Surrogate-model predictions

* fluorite-type calcium fluoride, migration of the boron interstitial, singly positive: ML-predicted HSE06 hybrid DFT migration barrier 1.02 eV
* TiO2 (I41/amd), Ta migration by the vacancy mechanism, anatase, on Ti's site, paired with a vacancy of Ti, charge -3: ML-predicted r2SCAN meta-GGA migration barrier 2.81 eV
* fcc silver, vacancy-mediated tin diffusion on the silver sublattice: ML-estimated r2SCAN meta-GGA migration barrier 0.63 eV
* ZrO2 (P21/c), Mo migration by the interstitial mechanism, monoclinic, charge +3: surrogate HSE06 hybrid DFT migration barrier 2.48 eV
* zinc-blende gallium phosphide, migration of the nitrogen interstitial, singly positive: estimated r2SCAN meta-GGA migration barrier 1.38 eV
* zinc-blende gallium arsenide, vacancy-mediated tantalum diffusion on the gallium sublattice, doubly negative: ML-estimated r2SCAN meta-GGA migration barrier 2.04 eV
* zircon-type ZrSiO4, migration of the sulfur interstitial, doubly positive: surrogate r2SCAN meta-GGA migration barrier 1.36 eV
* zinc-blende ZnSe, vacancy-mediated silicon diffusion on the selenium sublattice, net charge 0: ML-r2SCAN meta-GGA migration barrier 1.81 eV
* YF3 (Pnma), Ca migration by the interstitial mechanism, orthorhombic, charge +2: ML-r2SCAN meta-GGA migration barrier 1.58 eV
* zinc-blende aluminum arsenide, migration of the tin interstitial, doubly positive: ML-estimated r2SCAN meta-GGA migration barrier 1.48 eV
* rock-salt magnesium oxide, migration of the arsenic interstitial, net charge +5: surrogate r2SCAN meta-GGA migration barrier 3.2 eV
* rock-salt titanium nitride, vacancy-mediated lanthanum diffusion on the nitrogen sublattice: ML-r2SCAN meta-GGA migration barrier 3.89 eV
* zinc-blende cadmium telluride, migration of the tantalum interstitial, net charge 0: ML-estimated r2SCAN meta-GGA migration barrier 1.09 eV
* zinc-blende ZnTe, migration of the germanium interstitial, singly positive: ML-r2SCAN meta-GGA migration barrier 0.64 eV
* ordered zinc-blende Si0.5Ge0.5, migration of the vanadium interstitial, singly positive: estimated r2SCAN meta-GGA migration barrier 1.13 eV
* cuprite cuprous oxide, migration of the cobalt interstitial, triply positive: surrogate HSE06 hybrid DFT migration barrier 0.87 eV
* zinc-blende gallium antimonide, migration of the strontium interstitial, doubly positive: ML-HSE06 hybrid DFT migration barrier 1.37 eV
* 4H-silicon carbide, vacancy-mediated gold diffusion on the silicon sublattice, singly negative: ML-r2SCAN meta-GGA migration barrier 4.55 eV
* Y2O3 (Ia-3), Nb migration by the vacancy mechanism, bixbyite, on Y's site, paired with a vacancy of Y, charge -3: ML-predicted r2SCAN meta-GGA migration barrier 2.95 eV
* rhombohedral lithium tantalate, migration of the tungsten interstitial, doubly positive: ML-predicted r2SCAN meta-GGA migration barrier 2.29 eV
* rhombohedral yttrium oxyfluoride, migration of the antimony interstitial, singly negative: estimated HSE06 hybrid DFT migration barrier 1.56 eV
* wurtzite zinc oxide, vacancy-mediated silicon diffusion on the zinc sublattice, doubly negative: ML-estimated r2SCAN meta-GGA migration barrier 1.73 eV
* HfO2 (P21/c), Fe migration by the interstitial mechanism, monoclinic, charge 0: ML-predicted HSE06 hybrid DFT migration barrier 2.33 eV
* zinc-blende ZnS, vacancy-mediated strontium diffusion on the zinc sublattice, doubly negative: ML-predicted HSE06 hybrid DFT migration barrier 1.72 eV